Crystal; Symmetry; Case; Theory; Remark; Result
NbH₂ in contact with O-terminated diamond(100); -; -; ML-r²SCAN with HSE06 band edges; this method failed a lab check; Ec − EF at the interface 3.6 eV
ZnIn2SnP4; I-42m; Li on Zn's site; ML-DD-RSH-CAM; further charges may be stable; acceptor ionization energy (0/-) 0.0 eV